Approximate values: calculated results with some random noise added.

Property: binding energy (isolated defects minus complex) for Cl(O)^+ + Zn(Ga)^0 -> (Cl(O)–Zn(Ga))^+; system: substitutional chlorine on the oxygen site neighboring substitutional zinc on the gallium site in monoclinic Ga2O3; approximate hybrid DFT (HSE06) value: 0.37 eV.
Question: For substitutional nitrogen on the oxygen site neighboring substitutional yttrium on the titanium site in anatase TiO2, what is the binding energy (isolated defects minus complex) for N(O)^- + Y(Ti)^- -> (N(O)–Y(Ti))^2- in approximate hybrid DFT (HSE06)? Answer: about -0.66 eV.
[approximate DFT (r2SCAN)] The binding energy (isolated defects minus complex) for Sn(In)^+ + Sn(In)^+ -> (Sn(In)–Sn(In))^2+ for substitutional tin on the indium site neighboring substitutional tin on the indium site in cubic InP (No. 216) is -0.5 eV.
For substitutional lanthanum on the aluminum site neighboring copper at an interstitial site in α-Al2O3 (No. 167) (remark: the host may rearrange around La_Al–Cu_i(-1); the host may rearrange around Cu_i(-1)), the approximate hybrid DFT (HSE06) binding energy (isolated defects minus complex) for La(Al)^0 + Cu(i)^- -> (La(Al)–Cu(i))^- is about 0.8 eV.
Within approximate DFT (r2SCAN), the binding energy (isolated defects minus complex) for Be(Si)^0 + Ga(Si)^0 -> (Be(Si)–Ga(Si))^0 for substitutional beryllium on the silicon site neighboring substitutional gallium on the silicon site in 4H-SiC comes to about 0.03 eV.
For the binding energy (isolated defects minus complex) for S(O)^6+ + Y(Hf)^- -> (S(O)–Y(Hf))^5+ of substitutional sulfur on the oxygen site neighboring substitutional yttrium on the hafnium site in monoclinic HfO2 (No. 14) (remark: the host may rearrange around S_O–Y_Hf(+5); S_O–Y_Hf(+5) may not be converged; the host may rearrange around S_O(+6); S_O(+6) may not be converged; a level of S_O–Y_Hf may be missing), approximate hybrid DFT (HSE06) yields 1.86 eV.
Approximate DFT (r2SCAN) binding energy (isolated defects minus complex) for Cu(Zn)^0 + Na(Zn)^- -> (Cu(Zn)–Na(Zn))^- for substitutional copper on the zinc site neighboring substitutional sodium on the zinc site in B4 ZnO (remark: a level of Na_Zn may be missing): -0.01 eV.
Approximate hybrid DFT (HSE06) binding energy (isolated defects minus complex) for Fermi level in the middle of the gap for substitutional phosphorus on the carbon site neighboring substitutional titanium on the silicon site in 4H-SiC: about 0.15 eV.
System: substitutional magnesium on the indium site neighboring a vacancy on the indium sublattice in bixbyite In2O3; functional: approximate DFT (r2SCAN); binding energy (isolated defects minus complex) for Mg(In)^- + V(In)^0 -> (Mg(In)–V(In))^-: 0.34 eV.
